Surrogate-model predictions for possibly hypothetical materials (not simulated directly):

We ran ML-r2SCAN and r2SCAN+rVV10 on ZnSn2C6Se6N6 (P21/c) and found that its highest infrared-active longitudinal optical mode frequency is 2260 1/cm.